{"formula": "TiN contact to InAlP₂(110)", "xc": "ML-r2SCAN with HSE06 band edges", "remark": "this method failed a lab check", "n-type Schottky barrier [eV]": 1.1}
{"formula": "NiBi2 on GaAs(001)", "xc": "ML-r2SCAN with HSE06 band edges", "remark": "this method failed a lab check", "n-type Schottky barrier [eV]": 0.7}
{"formula": "Zr₂Ag contact to Ge(001)", "xc": "ML-r2SCAN with HSE06 band edges", "remark": "this method failed a lab check", "n-type Schottky barrier [eV]": 0.4}
{"formula": "YGe contact to ZnTe(110)", "xc": "ML-r2SCAN with HSE06 band edges", "remark": "this method failed a lab check", "n-type Schottky barrier [eV]": 0.8}
{"formula": "HfSn contact to AlGaN₂(101̄0)", "xc": "ML-r2SCAN with HSE06 band edges", "remark": "this method failed a lab check", "n-type Schottky barrier [eV]": 1.3}
{"formula": "Ta₂B contact to Si(001)", "xc": "ML-r2SCAN with HSE06 band edges", "remark": "this method failed a lab check", "n-type Schottky barrier [eV]": 0.4}
{"formula": "NiP contact to InAs(001)", "xc": "ML-r2SCAN with HSE06 band edges", "remark": "this method failed a lab check", "n-type Schottky barrier [eV]": -0.3}
{"formula": "Sn on c-BN(001)", "xc": "ML-r2SCAN with HSE06 band edges", "remark": "this method failed a lab check", "n-type Schottky barrier [eV]": 3.3}
{"formula": "ZrRu contact to c-BN(110)", "xc": "ML-r2SCAN with HSE06 band edges", "remark": "this method failed a lab check", "n-type Schottky barrier [eV]": 2.9}
{"formula": "ScPt₃ contact to β-Ga₂O₃(2̄01)", "xc": "ML-r2SCAN with HSE06 band edges", "remark": "this method failed a lab check", "n-type Schottky barrier [eV]": 0.1}
{"formula": "Ni₂Si contact to GaN(101̄0)", "xc": "ML-r2SCAN with HSE06 band edges", "remark": "this method failed a lab check", "n-type Schottky barrier [eV]": 0.9}
{"formula": "HfC on Si(111)", "xc": "ML-r2SCAN with HSE06 band edges", "remark": "this method failed a lab check", "n-type Schottky barrier [eV]": 0.3}
{"formula": "LaIr₂ contact to ZnO(101̄0)", "xc": "ML-r2SCAN with HSE06 band edges", "remark": "this method failed a lab check", "n-type Schottky barrier [eV]": -0.2}
{"formula": "TiIr3 on ZnO(10-10)", "xc": "ML-r2SCAN with HSE06 band edges", "remark": "this method failed a lab check", "n-type Schottky barrier [eV]": -0.1}
{"formula": "LaRu₂ contact to 4H-SiC(0001)", "xc": "ML-r2SCAN with HSE06 band edges", "remark": "this method failed a lab check", "n-type Schottky barrier [eV]": 1.2}
{"formula": "YH₂ contact to ZnS(001)", "xc": "ML-r2SCAN with HSE06 band edges", "remark": "this method failed a lab check", "n-type Schottky barrier [eV]": 0.7}